ML-HSE06 predicts that C19H11BiS3 (P-1, No. 2) has an estimated band gap of 2.09 eV.
ML-r2SCAN gives the (107) surface of Mg2CoCd2 (I4/mmm) an electron work function of 3.89 eV.
ML-r2SCAN predicts that Hf3Ba2O8 (C2/m, No. 12) (temperature: 300) has an isotope-pure κ_ph at T = 300 K, averaged over directions (BTE, r2SCAN) of 5.4 W m-1 K-1.
ML-r²SCAN with HSE06's shift gives melt-quenched amorphous 21.9La2O3–43.9PbO–27.1TiO2–7.1Al2O3 (mol%) (remark: a learned potential made the glass; this method failed a lab check) an estimated E_g (Tauc) of 3.35 eV.